Estimated by a model fitted to DFT

Bi2Te3(0001) [R-3m] deposited on SrZn2As2(0001) [P-3m1] by estimated r2SCAN+rVV10 → work of separation per unit area 0.47 J m-2
Zr3AlN(010) [Cmcm] deposited on Cr3C(010) [Pnma] by estimated r2SCAN+rVV10 → work of separation per unit area 4.99 J m-2
LaGa2(10-11) [P6/mmm] deposited on Cu(110) [Fm-3m] by estimated r2SCAN+rVV10 → work of separation per unit area 2.39 J m-2
PtSi(011) [Pnma] deposited on BaWO4(101) [I41/a] by estimated r2SCAN+rVV10 (remark: this method failed a lab check: work of separation) → work of separation per unit area 0.84 J m-2
Ni3Se2(10-11) [R32] deposited on PtS2(0001) [P-3m1] by estimated r2SCAN+rVV10 (remark: this method failed a lab check: work of separation) → work of separation per unit area 0.69 J m-2
MnBi(10-10) [P63/mmc] deposited on CuInO2(11-20) [R-3m] by estimated r2SCAN+rVV10 (remark: this method failed a lab check: work of separation) → work of separation per unit area 1.14 J m-2
P6/mmm CoSn(10-10) on Pnma Ru4Si3(001) by estimated r2SCAN+rVV10 → work of separation per unit area 4.29 J m-2
Pm-3m TmAu(100) on Fm-3m Ag(100) by estimated r2SCAN+rVV10 → work of separation per unit area 2.48 J m-2
film of Ca(001) on W2C(111) by estimated r2SCAN+rVV10 (remark: this method has passed no lab check, and failed one on pairs that react) → interface separation energy 2.4 J m-2
P213 CoSi(110) on I-42d AgAlTe2(110) by estimated r2SCAN+rVV10 (remark: this method failed a lab check: work of separation) → work of separation per unit area 1.13 J m-2
DyCl3(001) [Cmcm] deposited on Sr3Ti2O7(001) [I4/mmm] by estimated r2SCAN+rVV10 → work of separation per unit area 0.36 J m-2
Pm-3m NiAl(110) on Pnma SnS(100) by estimated r2SCAN+rVV10 (remark: this method failed a lab check: work of separation) → work of separation per unit area 0.86 J m-2
BiOBr(001) [P4/nmm] deposited on Cu2ZnSnS4(001) [I-4] by estimated r2SCAN+rVV10 → work of separation per unit area 0.43 J m-2
HoTl(100) [Pm-3m] deposited on Bi(01-12) [R-3m] by estimated r2SCAN+rVV10 → work of separation per unit area 1.91 J m-2
TaSe3(10-1) [P21/m] deposited on Cu2SnTe3(010) [Imm2] by estimated r2SCAN+rVV10 → work of separation per unit area 0.21 J m-2
Cu(111) [Fm-3m] deposited on YbPd(110) [Pm-3m] by estimated r2SCAN+rVV10 → work of separation per unit area 2.61 J m-2
SiC(100) [F-43m] deposited on NaMgAs(101) [P4/nmm] by estimated r2SCAN+rVV10 → work of separation per unit area 2.07 J m-2
YNi2(100) [Fd-3m] deposited on Zn3P2(001) [P42/nmc] by estimated r2SCAN+rVV10 (remark: this method failed a lab check: work of separation) → work of separation per unit area 2.54 J m-2
Pm-3n V3Sb(100) on I4/mmm TiAl3(001) by estimated r2SCAN+rVV10 → work of separation per unit area 3.32 J m-2
Cmcm ZrSi(010) on Fm-3m Co2MnSn(100) by estimated r2SCAN+rVV10 → work of separation per unit area 3.99 J m-2
film of Ca(111) on baddeleyite-structured HfO2(−111) by estimated r2SCAN+rVV10 (remark: this method failed a lab check: a work of adhesion's change between two substrates) → interface separation energy 1.31 J m-2
film of La(111) on KBr(001) by estimated r2SCAN+rVV10 (remark: this method failed a lab check: a work of adhesion's change between two substrates) → interface separation energy 0.44 J m-2
Fm-3m ErSb(100) on P-3m1 Co2AlSi2(01-11) by estimated r2SCAN+rVV10 → work of separation per unit area 1.59 J m-2
PaIr3(100) [Pm-3m] deposited on LiF(100) [Fm-3m] by estimated r2SCAN+rVV10 (remark: this method failed a lab check: work of separation) → work of separation per unit area 0.74 J m-2
film of Ag(001) on B-ended ReB2(0001) by estimated r2SCAN+rVV10 (remark: this method has passed no lab check, and failed one on pairs that react) → interface separation energy 1.79 J m-2
LiGa(110) [Fd-3m] deposited on Fe(110) [Im-3m] by estimated r2SCAN+rVV10 → work of separation per unit area 2.87 J m-2
Sr3SiO(010) [Pnma] deposited on BiF3(010) [Pnma] by estimated r2SCAN+rVV10 → work of separation per unit area 1.69 J m-2
R-3m NaHoS2(10-14) on Fm-3m LiF(100) by estimated r2SCAN+rVV10 → work of separation per unit area 0.45 J m-2
Pnma PtGe(001) on Fm-3m Rh2P(100) by estimated r2SCAN+rVV10 → work of separation per unit area 3.99 J m-2
Pd7Se4(100) [P21212] deposited on NbGa3(001) [I4/mmm] by estimated r2SCAN+rVV10 → work of separation per unit area 2.57 J m-2
Cr(110) on SrSnO3(001) (orthorhombic perovskite structure) by estimated r2SCAN+rVV10 (remark: this method failed a lab check: a work of adhesion's change between two substrates) → interface separation energy 3.46 J m-2
AuSn(10-11) [P63/mmc] deposited on BeF2(10-11) [P3121] by estimated r2SCAN+rVV10 (remark: this method failed a lab check: work of separation) → work of separation per unit area 0.49 J m-2